Estimates, from a fitted model

Columns: ML-estimated static permittivity; ML-estimated melting point T_m [K]; ML-estimated high-frequency dielectric constant
B<sub>3</sub>Ca<sub>3</sub>HoO<sub>9</sub>: 10.3 1800 3.0
SnReCl$_{6}$: 6.7 450 4.0
HfN<sub>1.14</sub>S<sub>0.06</sub>: 26.9 3100 8
Be4ZrN4: 18.2 2200 5.8
CuO<sub>9</sub>Sr<sub>3</sub>Ta<sub>2</sub>: 26.6 2100 4.4
CoI<sub>6</sub>PY<sub>2</sub>: 8.3 900 5.2
BrFe<sub>2</sub>O<sub>4</sub>Tb: 14.6 1600 4.9
BiCd<sub>4</sub>Co<sub>3</sub>O<sub>10</sub> (No. 8): 21.6 1400 6.3